Output of a DFT surrogate for real and hypothetical materials (not simulated directly).

ML-r²SCAN run on cubic InZnGa (space group F-43m) finished: root-mean-square Fermi velocity = 13.4 ×10⁵ m/s
ML-r²SCAN run on tetragonal NbMo3Ga2O2 (space group P4/mmm) finished: root-mean-square Fermi velocity = 4.14 ×10⁵ m/s